Machine-learning estimates, not calculations

ML-hybrid DFT (HSE06) run on SiC (P63mc), Nb migration by the interstitial mechanism, 4H, charge +3 finished: migration barrier = 2.42 eV